Estimated by a model fitted to DFT

Calculations on PtIn₂(110) (Fm-3m) on a TiO₂(110) (P4₂/mnm) substrate with ML-predicted r²SCAN+rVV10 (remark: this method failed a lab check: work of separation) yield a separation work of 1.01 J m-2. With ML-predicted r²SCAN+rVV10, we obtain for CuZn(110) deposited on B-terminated TiB₂(0001) (remark: this method has passed no lab check, and failed one on pairs that react) an ideal work of separation (W_sep) of 3.68 J m-2.